formula, method, remark, Φ_Bn [eV]
Mg/diamond(001) contact, ML-r2SCAN with HSE06 band edges, this method failed a lab check, 4.5
Ta3Au/AlP(110) contact, ML-r2SCAN with HSE06 band edges, this method failed a lab check, 0.6
HfNi2Ga/AlGaN2(10-10) contact, ML-r2SCAN with HSE06 band edges, this method failed a lab check, 1.7
HfRu on Si(110), ML-r2SCAN with HSE06 band edges, this method failed a lab check, 0.4
ZrRh3/β-Ga2O3(001) contact, ML-r2SCAN with HSE06 band edges, this method failed a lab check, 0.2
PdAs2 on ZnO(10-10), ML-r2SCAN with HSE06 band edges, this method failed a lab check, 0.3
V3Rh on BAs(110), ML-r2SCAN with HSE06 band edges, this method failed a lab check, 1.3
Zr2Pd/4H-SiC(000-1) contact, ML-r2SCAN with HSE06 band edges, this method failed a lab check, 1.2
VNi2Ga/CdS(000-1) contact, ML-r2SCAN with HSE06 band edges, this method failed a lab check, 0.4
NbPt2/SiGe(110) contact, ML-r2SCAN with HSE06 band edges, this method failed a lab check, 0.8
Ti3Cu4 on diamond(111), ML-r2SCAN with HSE06 band edges, this method failed a lab check, 3.9
Zr3Si2 on ZnO(000-1), ML-r2SCAN with HSE06 band edges, this method failed a lab check, 0.1
Pt7Cu on InGaP2(110), ML-r2SCAN with HSE06 band edges, this method failed a lab check, 0.9
LaRh2/SiGe(110) contact, ML-r2SCAN with HSE06 band edges, this method failed a lab check, 0.7
TaCr2 on ZnO(10-10), ML-r2SCAN with HSE06 band edges, this method failed a lab check, -0.1
BaGe/SiGe(001) contact, ML-r2SCAN with HSE06 band edges, this method failed a lab check, 0.6
TaMoN/Si(111) contact, ML-r2SCAN with HSE06 band edges, this method failed a lab check, 0.5
Ag3Sb/InGaP2(110) contact, ML-r2SCAN with HSE06 band edges, this method failed a lab check, 1.1
C49-TiSi2/β-Ga2O3(-201) contact, ML-r2SCAN with HSE06 band edges, this method failed a lab check, -0.1
HfN/c-BN(110) contact, ML-r2SCAN with HSE06 band edges, this method failed a lab check, 3.2
Pt5Ga3/InAs(110) contact, ML-r2SCAN with HSE06 band edges, this method failed a lab check, -0.4
AuPb2/Ge(111) contact, ML-r2SCAN with HSE06 band edges, this method failed a lab check, 0.7
YAg/c-BN(110) contact, ML-r2SCAN with HSE06 band edges, this method failed a lab check, 2.8
"Yb3Ge5 on Si(111), with segregated Se", ML-r2SCAN with HSE06 band edges, this method failed a lab check, 0.3